Formula, Space group, Case, Theory, Remark, Result
ZnOxNy glass (N/(N+O) = 0.48), -, -, ML-r2SCAN+rVV10, a learned potential made the glass, Young's modulus 89 GPa
Ba4LaYFe3Co3O16, P4/mmm, -, ML-HSE06 hybrid DFT, -, electronic permittivity 5.54
Ga3Pt electrode on a-ZrO2, -, -, ML-r2SCAN meta-GGA, a learned potential made the glass, unrelaxed work of separation 0.94 J/m²
Li2Ca2CeO5, C2/m, -, ML-HSE06 hybrid DFT, -, estimated band gap 4.23 eV
amorphous Sb46As26S28, -, -, ML-r2SCAN+D3, a learned potential made the glass, formation energy -0.03 eV/atom
NaCuPS4, P31m, -, ML-r2SCAN meta-GGA, -, electronic permittivity by r2SCAN 5.83
K3NaYMn3O9, P212121, (110) surface, ML-r2SCAN+U, -, ionization energy 3.25 eV
Sr2NbMoO6, P21/c, -, ML-HSE06 hybrid DFT, -, estimated band gap 1.44 eV